ML-r²SCAN predicts that Li2SeSO7 (space group No. 110) has a mean acoustic wave velocity of 2.99 km/s.
ML-r²SCAN+U gives NiGaBO4 (space group Cmcm) a mean acoustic wave velocity of 4.61 km/s.